Estimates for ideal, clean interfaces

compound, method, remark, work of separation [J/m²]
orthorhombic Nb₂C(100) on top of tetragonal YSi₂(101), ML-predicted r2SCAN+rVV10, -, 3.57
cubic TiN(100) on top of NaCl-type ThP(100), ML-predicted r2SCAN+rVV10, -, 1.17
cubic NdSe(100) on top of tetragonal Ni₃P(110), ML-predicted r2SCAN+rVV10, -, 2.05
face-centered cubic Au(111) on top of orthorhombic InOF(100), ML-predicted r2SCAN+rVV10, this method failed a lab check: work of separation, 0.86
cubic CoAl(111) on top of orthorhombic AgCuS(100), ML-predicted r2SCAN+rVV10, this method failed a lab check: work of separation, 2.7
P6/mmm LaZn5(0001) on Fm-3m Pd(111), ML-predicted r2SCAN+rVV10, -, 4.09
Pnma Pt3Ge2(001) on Pmn21 Cu2CdSiS4(010), ML-predicted r2SCAN+rVV10, this method failed a lab check: work of separation, 0.59
Fm-3m ZrB12(111) on Pm-3m YbHg(111), ML-predicted r2SCAN+rVV10, -, 3